Learned estimates of DFT results for materials that may not exist

ML-r2SCAN+rVV10 predicts that the (121) facet of ClF$_{6}$O$_{2}$Sb in P2/c, No. 13 (from the bulk band edges) has an ionization energy of 9.7 eV.

ML-HSE06 predicts that the (01$\bar{1}$2) facet of manganese ferrite in R$\bar{3}$, No. 148 (from the bulk band edges) has an ionization energy of 6.4 eV.

ML-r2SCAN gives the (11-23) surface of Mg2SeS in R-3m (from the bulk band edges) an ionization energy of 5.4 eV.

ML-r2SCAN+U predicts that the (010) facet of O$_{5}$PRe in Pna2$_{1}$, No. 33 (from the bulk band edges) has an ionization energy of 7.3 eV.

ML-r2SCAN gives the (010) facet of O$_{5}$Sb$_{2}$Ti in Cmcm, No. 63 (from the bulk band edges) an ionization energy of 5.8 eV.

ML-r2SCAN gives the (100) facet of O$_{6}$TiZr$_{2}$ in Fddd, No. 70 (from the bulk band edges) an ionization energy of 7.3 eV.

ML-r2SCAN predicts that the (0001) facet of AlO$_{6}$TaZr in P321, No. 150 (from the bulk band edges) has an ionization energy of 8.0 eV.

ML-r2SCAN+rVV10 gives the (001) facet of C$_{8}$HP$_{4}$O$_{2}$Rb in P2$_{1}$/c, No. 14 (from the bulk band edges) an ionization energy of 4.7 eV.

ML-HSE06 predicts that the (211) facet of Ag$_{2}$CdGeSe$_{4}$ in I$\bar{4}$2m, No. 121 (from the bulk band edges) has an ionization energy of 5.9 eV.

ML-r2SCAN predicts that the (120) facet of magnesium ditelluride in Pnnm, No. 58 (from the bulk band edges) has an ionization energy of 5.2 eV.

ML-r2SCAN gives the (110) surface of Rb2ZnCl4 in Pnma (from the bulk band edges) an ionization energy of 7.3 eV.

ML-HSE06 predicts that the (11-1) surface of SrLi6Ca3P6 in P21 (from the bulk band edges) has an ionization energy of 3.4 eV.

ML-r2SCAN gives the (22-1) surface of RaAuSeF in Cm (from the bulk band edges) an ionization energy of 4.4 eV.

ML-r2SCAN+rVV10 gives the (100) surface of KAg3HfS4 in P-43m (from the bulk band edges) an ionization energy of 4.2 eV.

ML-HSE06 gives the (331) facet of barium sulfide in Fm$\bar{3}$m, No. 225 (from the bulk band edges) an ionization energy of 4.9 eV.

ML-HSE06 predicts that the (10$\bar{1}$) facet of Ca$_{5}$Se$_{6}$Sn in C2/m, No. 12 (from the bulk band edges) has an ionization energy of 4.7 eV.